1. R3m BaTiO3(11-20) on I-42m Zr3GeO8(101): ML-r2SCAN+rVV10 with HSE06 band edges valence offset (film less substrate) 0.2 eV